Machine-learning estimates, not calculations

monoclinic hafnium(IV) oxide, defect pair of substitutional Al on the Hf site and substitutional Se on the O site / estimated hybrid DFT (HSE06) / pair binding energy (E_F at midgap, > 0 is attractive) 1.36 eV
zinc-blende carborundum, defect pair of substitutional P on the Si site and F at an interstitial site / ML-predicted hybrid DFT (HSE06) (remark: shallow levels aren't counted) / (2+/0) level relative to the valence band maximum 0.43 eV